ML estimates for materials that may not exist (not first-principles results):

At the ML-r²SCAN level, Sr4Mn3O10 (Cmce) shows an energy gain of the FM state over the most stable alternative spin configuration of -49 meV per magnetic atom. According to ML-r²SCAN, ScNiGa (P-62m) has a longitudinal speed of sound of 5.34 km/s. According to ML-r²SCAN, Mn3Y2Ge (Pmm2) has a volume-normalized absorption cross section of a small nanosphere in water (700–1350 nm) of 5.81 μm²/μm³. According to ML-r2SCAN with HSE06's shift, amorphous Mg62Si38 oxynitride with 15% N (remark: a learned potential made the glass; this method failed a lab check) has an index of refraction at 633 nm of 1.690.